Machine-learning estimates (not simulated directly)

CuV4Se8 (P3) was studied in ML-r2SCAN meta-GGA, where its K0 equals 49 GPa.
ordered Hf0.5Ti1.5BiAs0.5P0.5 (Cmc21) was studied in ML-r2SCAN meta-GGA, where its plasma frequency equals 1.7 eV.
In0.9375Al0.0625As0.75Sb0.25/Al0.0625Ga0.9375Sb on InP(001) was studied in ML-HSE06+SOC (remark: this method failed a lab check), where its barrier height for holes going from In0.9375Al0.0625As0.75Sb0.25 to Al0.0625Ga0.9375Sb equals -0.4 eV.
amorphous Sb44As15Al41 was studied in ML-r2SCAN+rVV10 (remark: a learned potential made the glass), where its Young's modulus E equals 54 GPa.